None of the values below was calculated or measured; each is a machine-learned estimate of what the named method would yield. Some random noise has been added.

Here the relaxed work of separation for the AgMg(110)/ZrO$_{2}$(111) (baddeleyite structure) junction incorporating oxygen at a dose of 4.0e14 cm^-2 (remark: this method failed a lab check: a work of adhesion's change between two substrates) is given by surrogate r2SCAN+rVV10 as 1.7 J/m^2.
Surrogate DFT-r2SCAN | MgGa$_{2}$O$_{4}$(001) (spinel type) covered first with fluorine at 10.8 atoms per nm² and then with Co(0001) (remark: not checked against measurements) | work of separation | about 0.4 J/m^2
The relaxed work of separation for the Cu(001)/ZrO$_{2}$($\bar{1}$11) (baddeleyite structure) interface after the addition of hydrogen at a coverage of 0.29 ML (remark: this method failed a lab check: a work of adhesion's change between two substrates), according to surrogate r2SCAN+rVV10, is 1.1 J/m^2.
The relaxed adhesion energy (work per area to split the interface, minimized over which surface keeps the impurity) for the TiN(001)-on-TaSi$_{2}$(10$\bar{1}$1) (C40 type) interface carrying aluminum at a coverage of 0.42 ML (remark: not checked against measurements), according to surrogate DFT-r2SCAN, is about 0.92 J/m^2.
Surrogate r2SCAN+rVV10 puts the film-substrate work of separation (including relaxation, with the impurity remaining on the surface where it is more stable) for an overlayer of Re(0001) on WO$_{3}$(010) (monoclinic tungsten trioxide type) with 9.9e14 hydrogen atoms per square centimetre at the buried interface (remark: this method failed a lab check: a work of adhesion's change between two substrates) at about 0.7 J/m^2.
In the case of the Tl(0001)/KBr(001) (rock salt type) stack with boron impurities at 5.5e14 cm⁻² between the layers (remark: this method failed a lab check: a work of adhesion's change between two substrates), the work of separation (relaxed, with the impurity staying on whichever surface gives the lower energy) from surrogate r2SCAN+rVV10 is about 0.2 J/m^2.
For the relaxed work of separation of In(101) on NiSi$_{2}$(110) (fluorite type) with carbon at a coverage of 0.90 ML where the two meet (remark: this method has passed no lab check, and failed one on pairs that react), surrogate r2SCAN+rVV10 yields 1.30 J/m^2.
Surrogate DFT-r2SCAN puts the relaxed work of adhesion for the W(110)/ZrC(001) (rock salt type) interface after the addition of sulfur at an areal density of 12.4 nm^-2 (remark: not checked against measurements) at about 1.2 J/m^2.
Surrogate r2SCAN+rVV10 impurity-modified work of separation for an interface holding 1/2 ML of boron between Au(111) and TaSi$_{2}$(10$\bar{1}$1) (C40 type) (remark: this method has passed no lab check, and failed one on pairs that react): 2.0 J/m^2.
Question: For Mo(110) deposited over 0.62 ML of boron on Mo$_{2}$N(001) (anti-anatase type) (remark: not checked against measurements), what is the work of separation (relaxed, with the impurity staying on whichever surface gives the lower energy) in surrogate DFT-r2SCAN? Answer: 3.90 J/m^2.
Our surrogate r2SCAN+rVV10 estimate of the relaxed separation energy per unit area for RuAl(110) on CaF$_{2}$(110) (fluorite type) with carbon at a dose of 1.3e15 cm^-2 where the two meet (remark: this method failed a lab check: a work of adhesion's change between two substrates) is 0.4 J/m^2.
The surrogate r2SCAN+rVV10 value of the relaxed separation work for TiAl(101) deposited over sulfur impurities at 4.1e14 cm⁻² on HfO$_{2}$(110) (polar orthorhombic hafnia structure) (remark: this method failed a lab check: a work of adhesion's change between two substrates) is 0.8 J/m^2.
We consider RuAl(110) on HfO$_{2}$(210) (polar orthorhombic hafnia structure) with nitrogen at a dose of 3.5e14 cm^-2 trapped beneath the film (remark: not checked against measurements), for which the surrogate DFT-r2SCAN relaxed interfacial work of separation is 1.2 J/m^2.
Checked the surrogate DFT-r2SCAN relaxed separation work (lower of the values for leaving the impurity on the film or on the substrate) for the interface between Al(001) and HfC(110) (rock salt type) containing 4.4 boron atoms per square nanometre (remark: not checked against measurements) and got about 2.5 J/m^2.
What does surrogate DFT-r2SCAN give for the impurity-modified work of separation of Pb(001) bonded to TaN-terminated TaN(11$\bar{2}$1) (ε-TaN structure) with 9.5e14 atoms/cm² of aluminum in between (remark: not checked against measurements)? 0.99 J/m^2.
